Within ML-r2SCAN+rVV10, Cu₃Au(111) in contact with AlF₃(112̄0) (remark: this method failed a lab check) is found to have a work of separation of 0.3 J/m2. the Re(0001)/ML SnS junction was studied in ML-r2SCAN+rVV10, where its unrelaxed W_sep equals 2.7 J/m2.